A fitted model's guesses for known or invented materials (not first-principles results):

At the ML-r2SCAN+rVV10 level, a-As3In44Te53 (remark: a learned potential made the glass) shows a ΔEf of -0.30 eV per atom.

According to ML-DFT (r2SCAN), Cd2TeS (Pmc21) (temperature: 300) has a direction-averaged phonon thermal conductivity of the isotopically pure crystal at 300 K from the Boltzmann transport equation with r2SCAN of 4.0 W/mK.

At the ML-DFT (PBEsol) level, Ca2NbIrPd2 (P4/nmm) shows an electron-phonon resistivity at 300 K of 21.7 μΩ·cm.

At the ML-r2SCAN+U level, V6FeCoSi5O24 (Pmm2) shows a K0 of 176 GPa.

At the ML-r2SCAN and r2SCAN+rVV10 level, Ag(C4H4P2)(PO2) (C2/c) shows an ε(0) of 5.13.

At the ML-DFT (PBEsol) level, La2PdZn4Si3 (P-4m2) shows an electron-phonon resistivity at 300 K of 39.8 μΩ·cm.

According to ML-r2SCAN+U, CaNiFeO(PO4)2 (Pnma) (at 300 K) has a lattice thermal conductivity without isotope scattering of 2.26 W/mK.

According to ML-hybrid DFT (HSE06), Cu5GaSi2Se8 (Cmce) has a predicted bandgap energy of 1.44 eV.